These calculated values have been blurred a little, so none is exact

When a Ga–Cu defect pair (Ga_Al–Cuᵢ) in alpha-Al₂O₃ [R3̄c, No. 167] is calculated with approximate HSE06, the binding energy (positive if they attract) (Fermi level at mid-gap) is -0.09 eV. We ran approximate HSE06 on a B–N defect pair (B_Al–Nᵢ) in AlN (remark: the host may rearrange around B_Al–N_i(-3); B_Al–N_i(-3) may not be converged) and found that its binding energy (positive if they attract) (B_Al(0) + N_i(-3) → B_Al–N_i(-3)) is 1.8 eV. We ran approximate HSE06 on a boron–nitrogen divacancy (V_B–V_N) in h-BN (remark: v_B can rearrange into a lower defect) and found that its binding energy (positive if they attract) (between neutral defects) is 6.38 eV. We ran approximate HSE06 on a C–Sr defect pair (C_O–Sr_Hf) in ordered Hf₀.₅Zr₀.₅O₂ [Pc, No. 7] (compositionally ordered alloy) and found that its binding energy (positive if they attract) (C_O(+2) + Sr_Hf(-2) → C_O–Sr_Hf(0)) is 1.08 eV. When a Mg–Mg defect pair (Mg_In–Mg_In) in bixbyite In₂O₃ is calculated with approximate HSE06, the binding energy (positive if they attract) (between neutral defects) is 1.48 eV. We ran approximate HSE06 on a Hf–Li defect pair (Hf_Ga–Li_Ga) in beta-Ga₂O₃ and found that its binding energy (positive if they attract) (Hf_Ga(+1) + Li_Ga(+1) → Hf_Ga–Li_Ga(+2)) is -0.41 eV. We ran approximate HSE06 on a Mg–Zn defect pair (Mg_Zn–Zn_Ga) in InGaZnO₄ [P2/m, No. 10] (compositionally ordered alloy) and found that its binding energy (positive if they attract) (between neutral defects) is -0.02 eV. We ran approximate HSE06 on a Ca–N defect pair (Ca_La–N_O) in rhombohedral perovskite LaAlO₃ (remark: Ca_La–N_O(+6) may not be converged) and found that its binding energy (positive if they attract) (Ca_La(+1) + N_O(+4) + h⁺ → Ca_La–N_O(+6)) is 2.58 eV. We ran approximate HSE06 on Al on Zn's site next to interstitial H in zinc-blende ZnSe [F-43m] and found that its binding energy (positive if they attract) (Al_Zn(+1) + H_i(-1) → Al_Zn–H_i(0)) is 1.05 eV. When Lu on Hf's site next to N on O's site in monoclinic HfO2 [P21/c] is calculated with approximate HSE06 (remark: the host may rearrange around Lu_Hf–N_O(+5); Lu_Hf–N_O(+5) may not be converged; the host may rearrange around N_O(+6); N_O(+6) may not be converged), the binding energy (positive if they attract) (Fermi level at the host's own trapped hole's level) is 1.12 eV. We ran approximate HSE06 on a P–P defect pair (P_Ge–P_Si) in zincblende Si₀.₅Ge₀.₅ [F4̄3m, No. 216] (compositionally ordered alloy) (remark: P_Ge–P_Si can rearrange into a lower defect; P_Si(+1) can rearrange into a lower defect) and found that its binding energy (positive if they attract) (between neutral defects) is 0.33 eV. When an Al–Cl defect pair (Al_Si–Cl_C) in 4H-SiC [P6₃mc, No. 186] is calculated with approximate HSE06, the binding energy (positive if they attract) (between neutral defects) is 3.4 eV. When Al on Si's site next to Hf on Si's site in β-Si3N4 [P63/m] is calculated with approximate HSE06 (remark: some electrons of Al_Si–Hf_Si(-3) may be the host's own; some electrons of Hf_Si(-2) may be the host's own), the binding energy (positive if they attract) (Al_Si(-1) + Hf_Si(-2) → Al_Si–Hf_Si(-3)) is -0.27 eV. We ran approximate HSE06 on N on P's site next to a vacancy of P in zinc-blende GaP [F-43m] (remark: N_P–v_P(-3) can rearrange into a lower defect; N_P–v_P can rearrange into a lower defect; v_P(-3) can rearrange into a lower defect; v_P can rearrange into a lower defect; a lower state of v_P(-3) may be missing) and found that its binding energy (positive if they attract) (N_P(0) + v_P(-3) → N_P–v_P(-3)) is 0.14 eV. When Zn on Cu's site next to Zn on Cu's site in Cu2O [Pn-3m] is calculated with approximate HSE06, the binding energy (positive if they attract) (Zn_Cu(0) + Zn_Cu(0) → Zn_Cu–Zn_Cu(0)) is 0.35 eV. We ran approximate HSE06 on N on Si's site next to interstitial Ni in diamond cubic Si [Fd-3m] and found that its binding energy (positive if they attract) (Fermi level at the valence band's top) is 0.43 eV.